Estimates for ideal, clean interfaces

{"compound": "Fm3̄m PrH₂(111)/Pmn2₁ Ag₃PS₄(010) stack", "method": "estimated r²SCAN+rVV10", "remark": "this method failed a lab check: work of separation", "separation work [J m-2]": 1.4}
{"compound": "Fm3̄m LaH₂(111)/P4/nmm HfSiS(001) stack", "method": "estimated r²SCAN+rVV10", "separation work [J m-2]": 1.2}